Estimates, from a fitted model

# ML-estimated high-frequency dielectric constant; ML-estimated room-temperature thermal conductivity [W/(m K)]; ML-estimated bandgap [electron volts]
Ca3ZnNb2O9 is 4.41 1.85 3.88
Ta0.8Sn0.2Br5 is 4.51 0.65 2.14
K3NbSe4 is 4.22 0.93 2.52
Rh0.08Hf0.92F4 (C2/c, monoclinic) is 2.23 2.67 4.34
Na2AlF5 is 1.73 3.46 10.78
SbTl2GaSe4 is 9.0 0.372 1.42
EuZrCdAsO3 is 7.7 1.74 1.39
Pm-3m Cu3MgNb2O9 is 4.67 2.49 2.43